Estimates, from a fitted model

Columns: ML-estimated fundamental band gap [eV]; ML-estimated Debye temperature Θ_D [kelvins]
Ge₂.₉₄Ti₀.₀₆Y₄O₁₂ [I4̄3d]: 5.32, 490
Sb₀.₉Ru₀.₁O₂ [P4₁2₁2]: 2.22, 380
Sb₀.₉S₀.₁TeRh: 0.42, 300
Br₁.₄Cl₄Cs₂I₀.₆Ti [Fm3̄m]: 1.70, 140
BaMg2As2: 1.55, 320
Cu₂RbPS₄: 2.98, 300
Fe₅Tl₂Tb₃Se₁₃: 0.55, 190
NaGd(TiSe3)2: 0.53, 220